Crystal  Space group  Case  Functional  Result
Mg₂Co₃Ga  R3̄m  (101̄7) surface  ML-RPBE  E_ad of S using RPBE -2.13 eV
double perovskite Ca₂MgTeO₆  -  (101̄) surface  ML-r2SCAN meta-GGA  ionisation energy 6.20 eV
Os dissolved in Ta at 850 K  -  -  ML-r2SCAN meta-GGA  GB segregation free energy -0.36 eV
BP(110) on a BeTe(100) substrate  -  -  ML-r2SCAN+rVV10 with HSE06 band edges  ΔE_v (film relative to the substrate) -0.10 eV
TmNiB₄  Pbam  (110) surface  ML-r2SCAN meta-GGA  surface energy 2.41 J/m^2
DyHfAl₆AgGe₄  P3̄1m  (112̄0) surface  ML-r2SCAN meta-GGA  work function 4.31 eV
RbLiCdO2  C2/m  -  ML-r2SCAN+rVV10  formation energy -1.50 eV/atom
ordered Mg₀.₂Zn₀.₈O  Imm2  -  ML-GGA-PBEsol  formation energy -1.70 eV/atom